Estimates, from a fitted model

For each compound: ML-estimated band gap [eV]; ML-estimated ΔH_f [eV/atom]
Ga₀.₉₅In₀.₀₅P is 2.25, -0.51
LiBiSeS is 0.48, -0.76
BaMnH₉ is 2.61, -0.18
GaCu₄S₈ is 1.16, -0.36
Zr₀.₃Ce₀.₇O₂ is 3.17, -3.79
cubic BaSrZnMoO₆ (Fm3̄m, cubic) is 2.71, -2.60
P₄Pb₉S₁₅ is 2.03, -0.45
orthorhombic Mg₀.₆Zn₁.₄Ti₅N₈ (Pmn2₁, orthorhombic) is 1.64, -1.38